Machine-learning estimates for materials that may not exist:

Calculations on CH4N2O [Pmc2_1] with ML-r2SCAN+rVV10 yield an effective mass of electrons of 1.5 m_e.

With ML-r2SCAN+rVV10, we obtain for S13H14F3NO3 [P2_1] an effective mass of electrons of 6 m_e.

With ML-r2SCAN, we obtain for Ca4Bi2O9 [R-3c] an effective mass of electrons of 0.5 m_e.

Calculations on Np3PaVAs3O20 [Cm] with ML-r2SCAN yield an effective mass of electrons of 17 m_e.

Calculations on LaCdSbO [P4/nmm] with ML-r2SCAN yield an effective mass of electrons of 0.5 m_e.

Calculations on Hf9Ti2Sn5O32 [P2] with ML-r2SCAN yield an effective mass of electrons of 9 m_e.

With ML-r2SCAN+U, we obtain for CaCoTe2O8 [Cmmm] an effective mass of electrons of 0.4 m_e.

With ML-r2SCAN, we obtain for SiO(SO3) [I-4] an effective mass of electrons of 1.5 m_e.

With ML-r2SCAN+U+rVV10, we obtain for KY2CrCoBr12 [P4mm] an effective mass of electrons of 10 m_e.

With ML-r2SCAN, we obtain for Gd3Al4SiO11N [P-1] an effective mass of electrons of 15 m_e.

With ML-r2SCAN+rVV10, we obtain for Cs4HBrO2 [P2/m] an effective mass of electrons of 0.5 m_e.

With ML-r2SCAN, we obtain for Sm2W2O9 [P2_1/c] an effective mass of electrons of 4 m_e.

Calculations on Rb2Np2PaTl2Se11 [C2/m] with ML-r2SCAN+rVV10 yield an effective mass of electrons of 6 m_e.

Calculations on CsYSiO4 [P31c] with ML-r2SCAN yield an effective mass of electrons of 0.5 m_e.

Calculations on NiIn6IrO12 [Pmm2] with ML-r2SCAN+U yield an effective mass of electrons of 0.9 m_e.

Calculations on BaMgB2O5 [P1] with ML-r2SCAN+U yield an effective mass of electrons of 0.5 m_e.

Calculations on TlYS2 [R-3m] with ML-r2SCAN+rVV10 yield an effective mass of electrons of 0.9 m_e.

Calculations on MgGa2SnO6 [Pna2_1] with ML-r2SCAN yield an effective mass of electrons of 0.3 m_e.

With ML-r2SCAN+rVV10, we obtain for C23H28NO3P [P1] an effective mass of electrons of 9 m_e.

Calculations on Pr2GeSiN4 [P6_3] with ML-r2SCAN, without spin-orbit coupling, over all directions yield an effective mass of electrons of 0.9 m_e.

Calculations on CH3NdO7S [P4/nbm] with ML-r2SCAN+rVV10 yield an effective mass of electrons of 4 m_e.

Calculations on C10H8O2 [P2_1] with ML-r2SCAN+rVV10 yield an effective mass of electrons of 4 m_e.

With ML-r2SCAN, we obtain for RbNa7Co2O6 [C2/m] an effective mass of electrons of 0.5 m_e.

With ML-r2SCAN+rVV10, we obtain for TlIn4Cl5 [I4/m] an effective mass of electrons of 0.4 m_e.